# Values estimated by a neural network for known or invented materials (not simulated directly)

Calculations on a bilayer of V3Te4 with ML-r2SCAN+rVV10 (remark: this method failed a lab check) yield a work of adhesion of 0.350 J/m².